{"compound": "orthorhombic niobium(V) oxide (Nb2O5)", "space_group": "Pmmn", "system": "(110) surface, from the bulk band edges", "method": "ML-hybrid DFT (HSE06)", "E_vac − E_VBM [eV]": 7.51}
{"compound": "Ta3Cr3MoTe14", "space_group": "R3", "method": "ML-r²SCAN+D4", "modulus of elasticity in shear [GPa]": 18.7}